1. BiI2Cl in C2/m, at 300 K: ML-r2SCAN+rVV10 heat-capacity-weighted anharmonic phonon linewidth as a percentage of frequency 5.2
2. CoGaSe3 in Pnma, at 300 K: ML-r2SCAN heat-capacity-weighted anharmonic phonon linewidth as a percentage of frequency 0.6
3. cubic In7AlP8 in F-43m, no. 216, at 300 kelvin: ML-r2SCAN+rVV10 heat-capacity-weighted anharmonic phonon linewidth as a percentage of frequency 0.5
4. monoclinic CdBa5O6 in C2/m, no. 12, at 300 kelvin: ML-r2SCAN heat-capacity-weighted anharmonic phonon linewidth as a percentage of frequency 7.9
5. trigonal MnMgTeO6 in P312, no. 149, at 300 kelvin: ML-r2SCAN+U heat-capacity-weighted anharmonic phonon linewidth as a percentage of frequency 0.9
6. orthorhombic AuLa2CuSe4 in Cmcm, no. 63, at 300 kelvin: ML-r2SCAN+rVV10 heat-capacity-weighted anharmonic phonon linewidth as a percentage of frequency 4.8
7. orthorhombic BiCuO3 in Pnma, no. 62, at 300 kelvin: ML-r2SCAN heat-capacity-weighted anharmonic phonon linewidth as a percentage of frequency 1.6
8. monoclinic BaTiIrO6 in C2/c, no. 15, at 300 kelvin: ML-r2SCAN heat-capacity-weighted anharmonic phonon linewidth as a percentage of frequency 2.6
9. Ra3BiO3I3 in Pnma, at 300 K: ML-r2SCAN+rVV10 heat-capacity-weighted anharmonic phonon linewidth as a percentage of frequency 2.7
10. apatite-type barium bromophosphate, at 300 kelvin: ML-r2SCAN heat-capacity-weighted anharmonic phonon linewidth as a percentage of frequency 4.5
11. tetragonal CuIn5Se4S4 in P-42m, no. 111, at 300 kelvin: ML-r2SCAN+rVV10 heat-capacity-weighted anharmonic phonon linewidth as a percentage of frequency 1.6
12. cubic RbNa2Bi in Fm-3m, no. 225, at 300 kelvin: ML-r2SCAN+rVV10 heat-capacity-weighted anharmonic phonon linewidth as a percentage of frequency 5.4
13. orthorhombic SmCuO3 in Pbcm, no. 57, at 300 kelvin: ML-r2SCAN heat-capacity-weighted anharmonic phonon linewidth as a percentage of frequency 1.5
14. GaCrO3 in R-3, at 300 K: ML-r2SCAN+U heat-capacity-weighted anharmonic phonon linewidth as a percentage of frequency 1.1
15. tetragonal Gd2Be2TiO7 in P-42_1m, no. 113, at 300 kelvin: ML-r2SCAN heat-capacity-weighted anharmonic phonon linewidth as a percentage of frequency 2.2
16. trigonal BaSrAg2P2 in P-3m1, no. 164, at 300 kelvin: ML-r2SCAN+rVV10 heat-capacity-weighted anharmonic phonon linewidth as a percentage of frequency 1.5